Approximate values from a learned model for real and hypothetical materials (not calculations).

We ran ML-RPBE on a (110)-oriented surface of NiSn₂ (I4/mmm) and found that its E_ad of H using RPBE is 0.06 eV.

When monolayer HfS₂ contacted by NbC(100) is calculated with ML-r²SCAN+rVV10, the unrelaxed separation energy per unit area is 0.94 J/m^2.